Estimates for ideal, clean interfaces

| Compound | Theory | Remark | Work of separation [J/m²] |
|---|---|---|---|
| hexagonal LaCu2(10-11)/cubic CdS(111)A junction | ML-r2SCAN+rVV10 | this method failed a lab check: work of separation | 1.6 |
| I41md TaP(001) on P63/mmc Ti3Al(10-10) | ML-r2SCAN+rVV10 | - | 4.6 |
| Ba(110) on V-ended SrVO3(001) (cubic perovskite structure) | ML-r2SCAN+rVV10 | this method has passed no lab check, and failed one on pairs that react | 2.1 |
| fcc Au(111)/hexagonal TiB2(10-12) junction | ML-r2SCAN+rVV10 | - | 3.2 |
| P42/mnm SnO2(110) on P41212 TeO2(100) | ML-r2SCAN+rVV10 | - | 0.7 |
| cubic ZrB12(100)/α-Ta(100) junction | ML-r2SCAN+rVV10 | - | 5.5 |
| orthorhombic Ni2Ge(001)/orthorhombic Fe3Al2Si4(010) junction | ML-r2SCAN+rVV10 | - | 4.5 |
| Pm-3m Sr3SnO(110) on F-43m InSb(110) | ML-r2SCAN+rVV10 | this method failed a lab check: work of separation | 1 |
| fcc Pb(110)/orthorhombic CaTi2O4(010) junction | ML-r2SCAN+rVV10 | - | 1.2 |
| orthorhombic Cu3Sn(001)/monoclinic NbAs2(20-1) junction | ML-r2SCAN+rVV10 | - | 1.6 |
| hexagonal Be(10-10)/cubic Mo3Ge(100) junction | ML-r2SCAN+rVV10 | - | 3.9 |
| Im-3m Ra(100) on P4/mmm MnIr(110) | ML-r2SCAN+rVV10 | - | 1.9 |